{"formula": "YAl2Ge2Sb4Ir3", "sg": "No. 10", "xc": "ML-DFT (r2SCAN)", "interband ε2 (1 eV)": 14.2}
{"formula": "Ba2PtRuAl", "sg": "P21/m", "xc": "ML-DFT (r2SCAN)", "interband ε2 (1 eV)": 20.8}
{"formula": "Ba3Li4Sc3Ga6Pt8", "sg": "P31m", "xc": "ML-DFT (r2SCAN)", "interband ε2 (1 eV)": 29.9}
{"formula": "RuRhTcSi", "sg": "F-43m", "xc": "ML-DFT (r2SCAN)", "interband ε2 (1 eV)": 29.3}
{"formula": "Ca2Ta6C7", "sg": "P-3m1", "xc": "ML-DFT (r2SCAN)", "interband ε2 (1 eV)": 29.7}
{"formula": "In2B8Ir4Pt", "sg": "No. 9", "xc": "ML-DFT (r2SCAN)", "interband ε2 (1 eV)": 21.3}
{"formula": "Mn6Nb2Zn2As3S", "sg": "P4/mmm", "xc": "ML-DFT (r2SCAN)", "interband ε2 (1 eV)": 31.2}
{"formula": "Ba3Mg2Au4Zn2", "sg": "No. 164", "xc": "ML-DFT (r2SCAN)", "interband ε2 (1 eV)": 31.4}